## V36CrSi23 (Pmm2)
ML-r²SCAN results
cell volume per atom: 12.8 A^3/atom

## Cu2Sn (Pnma)
ML-r²SCAN results
degree of spin polarisation at the Fermi energy: 0 %

## BaAc3Tb2LuO10 (Ia-3), N on O's site
ML-HSE results
remark: further charges may be stable; 4f levels left out
(0/-) thermodynamic transition level below the conduction band edge: 2.87 eV

## Al12SnY4 (P-1)
ML-r²SCAN results
cohesive energy: 4.08 eV per atom

## Cu5S18Ti8 (P4332)
ML-HSE06 with spin–orbit coupling results
density-of-states mass of conduction electrons: 1.20 m_e

## GaHf2Pt2Sb (I-42d)
ML-r²SCAN results
density-of-states mass of conduction electrons: 1.70 m_e

## Al2BCu6 (Fm-3m)
ML-r²SCAN results
reflectance at 550 nm: 58.3 %

## melt-quenched amorphous GeO1.85N0.1
ML-r²SCAN+rVV10 results
remark: a learned potential made the glass
bond length averaged over all bonds: 1.769 Å

## K2Sr3Br8 (C2/m)
ML-r²SCAN shifted to the HSE06 gap with spin–orbit coupling results
ideal PCE at 0.5 μm absorber thickness (direct transitions only): 0.0 %

## C8H7PO3 (Pc)
ML-r²SCAN+rVV10 results
density-of-states mass of conduction electrons: 5.8 m_e

## C9H13NOPt2 (P21/m)
ML-r²SCAN with spin–orbit coupling results
spin-splitting strength α in the conduction band: 0.0000 eV Å

## Mo15Al (Pm-3m)
ML-r²SCAN results
magnetization M: 0.000 μB per atom

## orthorhombic tungsten diphosphide (010) on top of tetragonal pentatungsten trisilicide (100)
ML-r²SCAN+rVV10 results
contact potential difference (CPD): 0.62 eV

## ClSe2Tl5 (I4/mcm)
ML-r²SCAN+rVV10 results
F_vib(200 K): -44.6 meV atom⁻¹

## F-43m AlP(110) on Fddd TiSi2(111)
ML-r²SCAN+rVV10 results
minimum atom–atom distance between film and substrate: 2.24 Å

## BiInO7Y2 (P-1)
ML-r²SCAN with spin–orbit coupling results
valence-band spin-splitting constant: 0.0000 eV Å